Estimated by a model fitted to DFT

Cd on Ga's site next to interstitial C in wurtzite GaN was studied in ML-estimated HSE06 (remark: shallow levels aren't counted), where its charge transition level (0/-1) below the conduction band minimum equals 0.73 eV.
One Ca atom in place of a host Be atom and the Hf-on-Be substitution on neighbouring sites in wurtzite BeO (space group P63mc) was studied in estimated HSE06 (remark: shallow levels aren't counted), where its CBM-referenced depth of ε(-2/-4) equals 0.19 eV.
Within surrogate HSE06, the Be_Si-Mg_Si pair in 3C-SiC (space group F-43m) (remark: shallow levels aren't counted) is found to have a CBM-referenced depth of ε(-2/-3) of 0.59 eV.
A nearest-neighbor pair of an O atom at an interstitial site and a Fe interstitial in cubic In2O3 was studied in surrogate HSE06 (remark: shallow levels aren't counted), where its transition level below conduction band (+1/0) equals 0.58 eV.
A complex of an oxygen vacancy and an extra, interstitial beryllium atom in monoclinic ZrO2 was studied in ML-predicted HSE06 (remark: shallow levels aren't counted), where its transition level below conduction band (+4/+2) equals 2.28 eV.
Within ML-predicted HSE06, Mo on Hf's site next to a vacancy of Hf in HfSiO4 (space group I41/amd) (remark: shallow levels aren't counted) is found to have a ε(-2/-3) measured down from the conduction band edge of 3.3 eV.
Within estimated HSE06, the 1NN complex of the As monovacancy with O substituting for As in c-BAs (remark: shallow levels aren't counted) is found to have a -1/-2 level below the conduction band minimum of 0.05 eV.
Within ML-predicted HSE06, a nearest-neighbor pair of substitutional C on the N sublattice and an As atom occupying a N site in wurtzite AlN (remark: shallow levels aren't counted) is found to have a charge transition level (0/-1) below the conduction band minimum of 3.28 eV.
Within estimated HSE06, the Ge_Ga-Zn_Ga complex in β-Ga2O3 (remark: shallow levels aren't counted) is found to have a +2/+1 thermodynamic level below the CBM of 3.85 eV.
Within estimated HSE06, substitutional P on the Ga site directly beside Si substituting for Ga in zinc-blende GaAs (remark: shallow levels aren't counted) is found to have a CBM-referenced depth of ε(+3/+1) of 0.86 eV.
Within ML-HSE06, the Ga_O-Ti_Al complex in α-Al2O3 (remark: shallow levels aren't counted) is found to have a transition level below conduction band (-1/-2) of 1.75 eV.
A nearest-neighbor pair of an extra, interstitial hydrogen atom and substitutional zirconium on the scandium sublattice in bixbyite Sc2O3 was studied in estimated HSE06 (remark: shallow levels aren't counted), where its charge transition level (+2/0) below the conduction band minimum equals 2.3 eV.
Within surrogate HSE06, C replacing a Mg atom paired with Sr in place of one Mg atom in B1 MgO (remark: shallow levels aren't counted) is found to have an energy of the +2/0 transition below the conduction band bottom of 2.35 eV.
The 1NN complex of the Re-on-Ga substitution with one Sb atom in place of a host Zn atom in crystalline InGaZnO4, with Ga and Zn ordered in rows was studied in surrogate HSE06 (remark: shallow levels aren't counted), where its E_C − ε(+2/+1) equals 0.51 eV.
The nearest-neighbour pair of a single Cl interstitial and substitutional S on the O site in orthorhombic Si2N2O was studied in estimated HSE06 (remark: shallow levels aren't counted), where its -1/-3 thermodynamic level below the CBM equals 0.11 eV.
Within ML-predicted HSE06, Sn in place of one Ge atom beside substitutional K on the Si sublattice in zinc-blende SiGe (space group F-43m) (an ordered alloy) (remark: shallow levels aren't counted) is found to have a E_C − ε(0/-1) of 0.64 eV.
A nearest-neighbor pair of Sc replacing a C atom and B substituting for C in diamond (C) was studied in estimated HSE06 (remark: shallow levels aren't counted), where its distance of the 0/-1 level below the conduction band equals 2.68 eV.
The Hf_O substitutional defect paired with W at a site normally held by Hf at nearest-neighbour distance in monoclinic HfO2 was studied in surrogate HSE06 (remark: shallow levels aren't counted), where its +5/+4 level below the conduction band minimum equals 3.39 eV.
The Mo_B-V_N complex in hexagonal BN was studied in surrogate HSE06 (remark: shallow levels aren't counted), where its charge transition level (+2/+1) below the conduction band minimum equals 4.21 eV.
The 1NN complex of N substituting for O with C occupying one O site in quartz-type GeO2 was studied in ML-HSE06 (remark: shallow levels aren't counted), where its transition level below conduction band (0/-1) equals 1.16 eV.
The Zn_Si-V_Si pair in α-quartz SiO2 was studied in ML-estimated HSE06 (remark: shallow levels aren't counted), where its charge transition level (-1/-2) below the conduction band minimum equals 4.43 eV.
Within ML-HSE06, Fe on Sr's site next to Na on Sr's site in tetragonal SrTiO3 (space group I4/mcm) (remark: shallow levels aren't counted) is found to have a +1/0 transition level relative to the CBM (downward) of 2.98 eV.
Within estimated HSE06, the Mg-on-W substitution and Sn substituting for W side by side in 2H-WSe2 (remark: shallow levels aren't counted) is found to have a transition level below conduction band (-1/-2) of 0.94 eV.
Within ML-predicted HSE06, Ca occupying one Zn site and one Te atom in place of a host Se atom on neighbouring sites in zinc-blende ZnSe (space group F-43m) (remark: shallow levels aren't counted) is found to have an energy of the +2/0 transition below the conduction band bottom of 2.3 eV.
Ba substituting for Si adjacent to Ga occupying one Si site in β-Si3N4 was studied in ML-HSE06 (remark: shallow levels aren't counted), where its transition level below conduction band (-1/-2) equals 3.38 eV.
Within surrogate HSE06, the nearest-neighbour pair of interstitial Li and an extra F atom between lattice sites in wurtzite ZnO (remark: shallow levels aren't counted) is found to have a +1/0 thermodynamic level below the CBM of 2.38 eV.
Within surrogate HSE06, the Ge_Sn-S_O pair in rutile SnO2 (remark: shallow levels aren't counted) is found to have a depth of the +2/0 level below the CBM of 1.42 eV.